# Values estimated by a neural network for materials that may not exist (not calculations)

LaPtSbO6 (P312, no. 149); ML-DFT-r2SCAN; mean longitudinal optical phonon energy: 47.5 meV
V2Fe3 (I4/mmm, no. 139); ML-DFT-r2SCAN; ρ0λ along the best axis: 9.7 ×10⁻¹⁶ Ω m²
Rb2SiF6 (Fm-3m, no. 225); ML-DFT-r2SCAN; ν: 0.314
HfTi10Ga6FeRu (P4/mmm); ML-DFT-r2SCAN; real part of the relative permittivity at 633 nm: 1.6